# Properties predicted by machine learning

ML-r2SCAN meta-GGA run on Mg5Ge (Cmmm, no. 65) finished: plasma energy = 6.6 eV
ML-r2SCAN meta-GGA run on La2Fe4IrSi3 (P-4m2) finished: plasma energy = 1.8 eV
ML-r2SCAN, from the Fermi surface run on BaNiH3 (Cmcm) finished: ⟨ħω_p⟩ = 2.6 eV
ML-r2SCAN meta-GGA run on Ta3Nb8VRh4 (R-3m, no. 166) finished: plasma energy = 3.5 eV
ML-r2SCAN meta-GGA run on MgMn4S8 (R-3m, no. 166) finished: plasma energy = 2.1 eV
ML-r2SCAN meta-GGA run on CaLa2Ag2Al7 (R-3m, no. 166) finished: plasma energy = 3.8 eV
ML-r2SCAN meta-GGA run on TiSn (Cmcm) finished: plasma energy = 2.2 eV
ML-r2SCAN meta-GGA run on Sc2ZrRu5Ge2 (R32, no. 155) finished: plasma energy = 2.0 eV
ML-r2SCAN meta-GGA run on Ca3IrAl3Ge2 (P4mm) finished: plasma energy = 3.5 eV
ML-r2SCAN meta-GGA run on MgAuBi (F-43m) finished: Drude plasma frequency calculated with r2SCAN = 3.6 eV
ML-r2SCAN meta-GGA run on In4SiSb (P4/mmm, no. 123) finished: plasma energy = 6.4 eV
ML-r2SCAN meta-GGA run on Ni2Nb3TeS6 (Amm2) finished: plasma energy = 1.5 eV
ML-r2SCAN meta-GGA run on Cu3SbS4 (P-43m, no. 215) finished: plasma energy = 1.8 eV
ML-r2SCAN meta-GGA run on Ca2Mg2Zn3Cu5Au2 (R-3) finished: plasma energy = 5.3 eV
ML-r2SCAN+U run on Tb3FeO7 (Cmcm, no. 63) finished: plasma energy = 1.1 eV
ML-r2SCAN meta-GGA run on Rh2Zn2Ga (P4/mbm, no. 127) finished: plasma energy = 4.8 eV